Properties predicted by machine learning for real and hypothetical materials (not calculations):

Task: estimate the ML-r2SCAN meta-GGA result for RbAl5S8 (space group C2/m).
Answer: net magnetic moment μ 0.000 μB per atom

Q: What does ML-r2SCAN meta-GGA give for rhombohedral Cr₃Nb₂Si (space group No. 166)?
A: The volume dependence of the magnetic moment, ∂ln m/∂ln V is 10.04.

Q: What does ML-r2SCAN+rVV10 give for YMg3 (space group Cmcm)?
A: The heat capacity per unit mass at constant volume and 298 K is 0.578 kJ/(kg K).

Task: estimate the ML-r2SCAN meta-GGA result for orthorhombic Mg₅SrSi₂ (space group No. 71).
Answer: best-axis ρλ 33.6 ×10⁻¹⁶ Ω m²

Q: What does ML-r2SCAN+rVV10 with HSE06 band edges give for mercury-site lithium (Li_Hg) in cubic ordered Mg₀.₂₅Hg₀.₇₅Se (space group No. 215) (in the growth that favours it most) (remark: further charges may be stable)?
A: The E_f(q = +1, E_F = E_VBM) is 0.96 eV.

Task: estimate the ML-r2SCAN+rVV10 result for amorphous Si90N10 at 2.359 g/cm³ (remark: a learned potential made the glass; the potential biases the coordination).
Answer: mean coordination 3.9

Task: estimate the ML-r2SCAN meta-GGA result for orthorhombic OY₃CoPd₁₁ (space group No. 38).
Answer: highest magnetic moment on any atom 2.12 Bohr magnetons

Q: What does ML-r2SCAN meta-GGA give for orthorhombic Au₂Rh₅Mo₁₅Ga₃ (space group No. 46)?
A: The imaginary dielectric function ε_2 (interband only) at 5 eV is 11.8.

Task: estimate the ML-r2SCAN meta-GGA result for orthorhombic PtRhSr (space group No. 74) (remark: probably metallic, and in good metals electrons carry most of the heat).
Answer: glass limit of κ_lat 0.688 W/m·K

Q: What does ML-r2SCAN meta-GGA give for trigonal barium hexafluorozirconate (space group No. 163)?
A: The transverse sound velocity is 1.98 km/s.

Q: What does ML-r2SCAN+rVV10 shifted to the HSE06 gap give for tetragonal TiAg₄Se₄ (space group No. 121)?
A: The direct absorption edge (α = 1 μm⁻¹) is 2.33 eV.

Task: estimate the ML-r2SCAN+rVV10 with HSE06 band edges result for the TaO₂(100)/Sr₂B₂O₅(001) interface (remark: this method failed a lab check).
Answer: Schottky barrier Φ_p 4.57 eV